K5Pr4Ce4O16F (#82), T = 300 K | ML-r2SCAN meta-GGA | lattice thermal conductivity without isotope scattering: 2.11 W m⁻¹ K⁻¹
Cu2PdNF11 (#14) | ML-r2SCAN meta-GGA | average LTC at room temperature excluding isotope scattering, from r2SCAN Boltzmann transport calculations: 1.44 W m⁻¹ K⁻¹